Estimated by a model fitted to DFT

ML-predicted r2SCAN+rVV10 run on Y(0001) on Ta2Si(101) (CuAl2 structure) (remark: this method has passed no lab check, and failed one on pairs that react) finished: ideal work of separation (W_sep) = 3.25 J/m2
ML-predicted r2SCAN+rVV10 run on orthorhombic YF₃(010)/monoclinic LuTaO₄(010) finished: separation work = 0.99 J/m2
ML-predicted r2SCAN+rVV10 run on hexagonal TiB₂(0001)/L12 VRh₃(111) finished: separation work = 5.76 J/m2
ML-predicted r2SCAN+rVV10 run on hexagonal Ta₄AlC₃(0001)/cubic BaTe(100) (remark: this method failed a lab check: work of separation) finished: separation work = 1.26 J/m2
ML-predicted r2SCAN+rVV10 run on trigonal CaIr₂P₂(101̄0)/half-Heusler NdPdBi(100) finished: separation work = 2.22 J/m2
ML-predicted r2SCAN+rVV10 run on fcc Ac(110)/orthorhombic NiGe(101) finished: separation work = 2.62 J/m2
ML-predicted r2SCAN+rVV10 run on Fe(110) on top of TiAl-terminated antiperovskite-structured Ti₃AlC(111) (remark: this method has passed no lab check, and failed one on pairs that react) finished: ideal work of separation (W_sep) = 4.76 J/m2
ML-predicted r2SCAN+rVV10 run on C15 ZrW₂(100)/cubic Si(111) (remark: this method failed a lab check: work of separation) finished: separation work = 4.54 J/m2